Estimates from a network trained on simulations (not calculations).

ML-r2SCAN gives tetragonal ordered YGa0.8In0.2 (space group P4/mmm) a reflectance (450 nm) of 61.1 %.

ML-r2SCAN gives cubic Y2Ca6Ru (space group Fm-3m) a reflectance (450 nm) of 53.4 %.

ML-r²SCAN+rVV10 predicts that orthorhombic CaNiSb2 (space group Cmcm) has a reflectance (450 nm) of 42.1 %.

ML-r2SCAN gives hexagonal La3Ag3Ir2Pt (space group P-62m) a reflectance (450 nm) of 50.2 %.